# A fitted model's guesses for possibly hypothetical materials (not first-principles results)

- junction between Ga0.875In0.125As and In0.3125Ga0.6875As0.6875P0.3125, strained to In0.6875Al0.3125P (001): ML-HSE06 + spin-orbit coupling (remark: this method failed a lab check) ΔEc (In0.3125Ga0.6875As0.6875P0.3125 relative to In0.125Ga0.875As) 0.06 eV
- BaCaZn10 (space group Pmmm): ML-r2SCAN formation enthalpy -0.20 eV atom⁻¹